Estimates for ideal, clean interfaces

According to surrogate r2SCAN+rVV10, hexagonal ZrNi3(10-11) grown on orthorhombic iron disilicide (110) (remark: this method failed a lab check: work of separation) has a work per unit area to separate the interface into two free surfaces of 4.6 J m-2.

At the surrogate r2SCAN+rVV10 level, hexagonal Sc5Ge3(0001) grown on hexagonal ThNi2(0001) shows a work per unit area to separate the interface into two free surfaces of 3.6 J m-2.

According to surrogate r2SCAN+rVV10, orthorhombic AuSn4(010) grown on orthorhombic niobium monoboride (010) has a work per unit area to separate the interface into two free surfaces of 3.2 J m-2.

According to surrogate r2SCAN+rVV10, the strontium(111)–sodium chloride (110) interface (remark: this method failed a lab check: a work of adhesion's change between two substrates) has a reversible work per unit area to separate the interface into two free surfaces of 0.4 J m-2.

At the surrogate r2SCAN+rVV10 level, cubic LaNi2(111) grown on rhombohedral Bi4Te3(10-14) (remark: this method failed a lab check: work of separation) shows a work per unit area to separate the interface into two free surfaces of 2.1 J m-2.

At the surrogate r2SCAN+rVV10 level, orthorhombic AlInN2(010) [wurtzite (10-10)] grown on tetragonal barium molybdate (101) shows a work per unit area to separate the interface into two free surfaces of 0.7 J m-2.

At the surrogate r2SCAN+rVV10 level, cubic HfW2(111) grown on cubic potassium bromide (110) (remark: this method failed a lab check: work of separation) shows a work per unit area to separate the interface into two free surfaces of 0.7 J m-2.

According to surrogate r2SCAN+rVV10, P-3m1 CaZn2P2(10-11) on P-3m1 AgScSe2(10-14) has a work per unit area to separate the interface into two free surfaces of 0.8 J m-2.

According to surrogate r2SCAN+rVV10, hexagonal zirconium(0001) grown on tetragonal lanthanum fluorosulfide (001) (remark: this method failed a lab check: work of separation) has a work per unit area to separate the interface into two free surfaces of 2.2 J m-2.

According to surrogate r2SCAN+rVV10, tetragonal VNi3(112) grown on hexagonal cadmium(10-10) has a work per unit area to separate the interface into two free surfaces of 2.8 J m-2.

At the surrogate r2SCAN+rVV10 level, the nickel monoaluminide (110)–tellurium dioxide (101) interface (remark: this method failed a lab check: a work of adhesion's change between two substrates) shows a reversible work per unit area to separate the interface into two free surfaces of 0.9 J m-2.

At the surrogate r2SCAN+rVV10 level, cubic copper(100) grown on orthorhombic barium bromide (101) (remark: this method failed a lab check: work of separation) shows a work per unit area to separate the interface into two free surfaces of 0.5 J m-2.

According to surrogate r2SCAN+rVV10, orthorhombic gadolinium scandate (110) grown on orthorhombic magnesium silicon nitride (010) has a work per unit area to separate the interface into two free surfaces of 2.1 J m-2.

According to surrogate r2SCAN+rVV10, cubic ErMg(111) grown on rhombohedral boron subarsenide (01-12) (remark: this method failed a lab check: work of separation) has a work per unit area to separate the interface into two free surfaces of 3.2 J m-2.

According to surrogate r2SCAN+rVV10, Pm-3n Nb3Au(100) on Pm-3n V3Ge(100) has a work per unit area to separate the interface into two free surfaces of 4.2 J m-2.

According to surrogate r2SCAN+rVV10, cubic chromium nitride (100) grown on orthorhombic yttrium fluoride (010) has a work per unit area to separate the interface into two free surfaces of 0.6 J m-2.